Estimated by a model fitted to DFT

F at an interstitial site with Sr on the Ga sublattice as its nearest neighbour in wurtzite GaN (P63mc) was studied in ML-estimated HSE06, where its binding energy (positive if they attract) (Sr_Ga(-1) + F_i(+1) → Sr_Ga–F_i(0)) equals 1.26 eV.
Within ML-HSE06, the O_i defect as a nearest neighbour of the K_i defect in m-HfO2 is found to have a binding energy (positive if they attract) (K_i(+1) + O_i(-2) → K_i–O_i(-1)) of 0.99 eV.
A nearest-neighbor pair of a Zr_Al substitution and O on the N site in wurtzite AlN was studied in estimated HSE06, where its complex binding energy, O_N(-1) + Zr_Al(0) → O_N–Zr_Al(-1) equals 1.57 eV.
Within ML-predicted HSE06, the first-neighbour pair formed by the Ga_Ca substitutional defect and substitutional Ge on the Ca site in CaF2 (Fm-3m) is found to have a complex binding energy with E_F at mid-gap of 0.44 eV.
Within ML-predicted HSE06, the Mn interstitial and an interstitial Li atom side by side in 4H-SiC is found to have a binding energy (positive if they attract) (Li_i(-1) + Mn_i(0) → Li_i–Mn_i(-1)) of 1.21 eV.
Within ML-HSE06, the nearest-neighbour configuration of a single Hf atom replacing B and one O atom in place of a host N atom in BN (F-43m) is found to have a binding energy (positive if they attract) (Hf_B(-1) + O_N(-1) → Hf_B–O_N(-2)) of 3.32 eV.
Within estimated HSE06, the B-on-Zr substitution as a nearest neighbour of an empty O lattice site in monoclinic ZrO2 (P21/c) is found to have a binding energy for E_F pinned at mid-gap of 1.65 eV.
Within ML-estimated HSE06, La on the Ga sublattice paired with Mg at a site normally held by Ga at nearest-neighbour distance in monoclinic Ga2O3 is found to have a neutral complex dissociation energy of 0.38 eV.
Within ML-estimated HSE06, substitutional F on the O site directly beside the Na interstitial in α-Al2O3 is found to have a binding energy, neutral complex from neutral partners of 2.43 eV.
Within ML-predicted HSE06, the 1NN complex of a single Fe atom replacing La with an interstitial K atom in hexagonal La2O3 is found to have a fixed-charge binding energy (q = +3) of 0.2 eV.
Mg on Zn's site next to Si on S's site in zinc-blende ZnS was studied in ML-predicted HSE06, where its charge-conserving binding energy for Mg_Zn(0) + Si_S(0) → Mg_Zn–Si_S(0) equals 0.05 eV.
Within ML-predicted HSE06, the As_Si substitutional defect as a nearest neighbour of the C_i defect in α-quartz SiO2 is found to have a binding energy (positive if they attract) (As_Si(-1) + C_i(-2) → As_Si–C_i(-3)) of -0.42 eV.
One O atom in an interstitial position as a nearest neighbour of Li at an interstitial site in zinc-blende GaAs was studied in ML-predicted HSE06, where its binding energy, neutral complex from neutral partners equals 0.26 eV.
A nearest-neighbor pair of selenium substituting for silicon and carbon in place of one silicon atom in SiGe, ordered as zinc blende (the real alloy is random) was studied in estimated HSE06, where its complex binding energy with E_F at mid-gap equals 0.15 eV.
The C_Sn-W_Sn complex in litharge-type SnO was studied in ML-HSE06, where its binding energy (positive if they attract) (Fermi level at the conduction band's bottom) equals 0.34 eV.
Within ML-predicted HSE06, Ga on O's site next to Mn on Y's site in cubic Y2O3 (Ia-3) is found to have a binding energy (positive if they attract) (Ga_O(+1) + Mn_Y(-1) → Ga_O–Mn_Y(0)) of 2.1 eV.
A complex of a missing Si atom and an extra, interstitial Cu atom in HfSiO4 (I41/amd) was studied in ML-HSE06, where its complex binding energy, v_Si(0) + Cu_i(+2) → v_Si–Cu_i(+2) equals 2.52 eV.
A vanadium interstitial neighboring Ti at the Si position in beta-silicon nitride (No. 176) was studied in surrogate HSE06, where its association energy (isolated defects minus complex) for neutral defects equals 1.69 eV.
Within surrogate HSE06, Sb on Ga's site next to interstitial N in CuAu-I ordered InGaAs2 (P-4m2) (an ordered alloy) is found to have a Fermi-level-dependent binding energy at mid-gap of 0.72 eV.
Zn replacing a Ge atom next to a Cr_i interstitial in germanium was studied in estimated HSE06, where its binding energy, neutral complex from neutral partners equals 2.3 eV.
The Ga_O-Sn_Sr pair in tetragonal SrTiO3 was studied in estimated HSE06, where its fixed-charge binding energy (q = +2) equals 0.96 eV.
Bi on Si's site next to interstitial Mn in Si-I was studied in surrogate HSE06, where its binding energy with pair and constituents neutral equals 0.44 eV.
Within ML-estimated HSE06, Re on In's site next to Se on P's site in zinc-blende InP is found to have a binding energy (Fermi level at the valence band's top) of -0.78 eV.
A Ta atom occupying a W site paired with a F interstitial in 2H-WSe2 (P63/mmc) was studied in surrogate HSE06, where its energy lowering upon pairing, Ta_W(-1) + F_i(-1) → Ta_W–F_i(-2) equals -0.32 eV.
The Zn_Ga substitutional defect adjacent to substitutional Fe on the Ga site in zinc-blende GaP (F-43m) was studied in ML-estimated HSE06, where its association energy for Fe_Ga(0) + Zn_Ga(-1) + h⁺ → Fe_Ga–Zn_Ga(0) equals 0.26 eV.
Within surrogate HSE06, a complex of Ge at an In site and S in place of one O atom in bixbyite In2O3 is found to have a binding energy for Ge_In(+1) + S_O(0) → Ge_In–S_O(+1) of 0.36 eV.
Within ML-predicted HSE06, Al on Ga's site next to Ta on In's site in InGaZnO4 (P2/m) (an ordered alloy) is found to have a binding energy for Al_Ga(0) + Ta_In(+2) → Al_Ga–Ta_In(+2) of 0.04 eV.
Within ML-HSE06, interstitial Cr beside substitutional Mo on the Zn sublattice in wurtzite ZnO (P63mc) is found to have an energy lowering upon pairing, Mo_Zn(+1) + Cr_i(+1) → Mo_Zn–Cr_i(+2) of 0.23 eV.
Within ML-predicted HSE06, substitutional Ti on the Mo sublattice beside a La_Mo substitution in bulk 2H-MoS2 is found to have a binding energy when E_F lies at the valence band's top of 0.85 eV.
The N_O-F_i pair in α-quartz GeO2 (P3121) was studied in estimated HSE06, where its binding energy with pair and constituents neutral equals 2.05 eV.
Within surrogate HSE06, the Y_Ce-Ce_i complex in ceria (CeO2) is found to have a binding energy (Fermi level at mid-gap) of 1.06 eV.
Within surrogate HSE06, the Ba_Al-Ga_Al complex in zinc-blende AlAs is found to have a binding energy (positive if they attract) (Ba_Al(+1) + Ga_Al(0) → Ba_Al–Ga_Al(+1)) of 0.16 eV.